Values estimated by a neural network (not calculations)

[ML-r2SCAN+rVV10 with HSE06 band edges] Ca2BiF (P21/c), Sn on Bi's site (remark: further charges may be stable): charge-state transition level (1+/0) referenced to the VBM = 0.09 eV